Predictions of a model fitted to DFT (not first-principles results):

Ba3LaFe18Si16Ni6 (R3m, no. 160) by ML-r2SCAN -> atomization energy per atom 4.74 eV per atom
CsFr3H4ICl9 (P-1, no. 2) by ML-r2SCAN+rVV10 -> atomization energy per atom 2.73 eV per atom